{"compound": "Mn(CoO3)(SO4)", "space_group": "P21/m", "method": "ML-r²SCAN+U+rVV10 shifted to the HSE06 gap", "589 nm birefringence": 0.71}
{"compound": "AlNi2Ru", "space_group": "P4/mmm, no. 123", "method": "ML-r²SCAN", "imaginary part of the interband dielectric function at 0.5 eV": 70}
{"compound": "Na4InSbCl12", "space_group": "P4/mmm", "method": "ML-HSE06", "estimated Eg^SOC [eV]": 2.22}
{"compound": "Cs2Te6UY2", "space_group": "C2/m, no. 12", "method": "ML-r²SCAN+rVV10", "ρ [g cm⁻³]": 5.28}
{"compound": "F6GeTi", "space_group": "R3, no. 146", "method": "ML-r²SCAN shifted to the HSE06 gap", "refractive index at a wavelength of 589 nm": 1.68}
{"compound": "AgBa7In5Se15", "space_group": "P31c, no. 159", "method": "ML-r²SCAN+rVV10", "elastic constant C13 [GPa]": 24}
{"compound": "botallackite (ClCu2H3O3)", "system": "at 300 K", "method": "ML-r²SCAN+rVV10", "median relaxation time of heat-carrying phonons [ps]": 8.5}
{"compound": "gugiaite (BeCa2O7Si2)", "method": "ML-DD-r²SCANH", "DD-r2SCANH minimum direct gap minus fundamental gap [eV]": 0.146}
{"compound": "BaK2Te2", "space_group": "I4/mmm, no. 139", "method": "ML-r²SCAN+rVV10", "energy offset of the second conduction band from the first [eV]": 0.40}
{"compound": "RuAl(100) (Pm-3m)/BiGaO3(100) (Pcca) interface, fit 2", "method": "ML-r²SCAN+rVV10", "dipole potential step across the interface [eV]": 0.38}
{"compound": "InLu5N8NaV", "space_group": "C2/m, no. 12", "method": "ML-r²SCAN + SOC", "SOC-corrected r2SCAN band gap [eV]": 0.71}
{"compound": "Al2AsS6V", "space_group": "P3m1, no. 156", "method": "ML-r²SCAN+rVV10", "magnetization M [μB/atom]": 0.039}